Predictions of a model fitted to DFT for possibly hypothetical materials.

(1 0 0)-oriented TaSnAlO6 surface (P42nm, #102), from the bulk band edges / ML-DFT-r2SCAN / IP: 8.3 eV
Zr3Cu4Si2 on Ga2AsP (110) / ML-r2SCAN with HSE06 band edges (remark: this method failed a lab check) / Schottky barrier to the conduction band: 0.9 eV